## GaPZn₂ [No. 122]
ML-r2SCAN results
α_el: 13.5 Å³ per formula unit

## BaY2Se4 [Cmcm]
ML-HSE06 results
α_el: 31.0 Å³ per formula unit

## CaMgP₂Sr [No. 36]
ML-r2SCAN and r2SCAN+rVV10 results
α_el: 19.9 Å³ per formula unit

## Ga₂Mo₃O₁₂ [No. 60]
ML-r2SCAN+U and HSE06 results
α_el: 26.1 Å³ per formula unit

## Rb2NaInF6 [Fm-3m]
ML-HSE06 results
α_el: 9.9 Å³ per formula unit

## Na2BaCoV2O8 [P-3]
ML-r2SCAN+U and HSE06 results
α_el: 20.1 Å³ per formula unit

## C9H8N2O6 [P-1]
ML-HSE06 results
α_el: 21.2 Å³ per formula unit

## CaNNa [No. 62]
ML-r2SCAN results
α_el: 6.69 Å³ per formula unit